Within ML-DFT (r2SCAN), In4Ti4GeC [I-42m] is found to have a shear modulus of 53 GPa.
Within ML-DFT (r2SCAN), Mg2ZrO4 [P2/c] (remark: without LO-TO splitting) is found to have a highest zone-center phonon frequency of 709 cm⁻¹.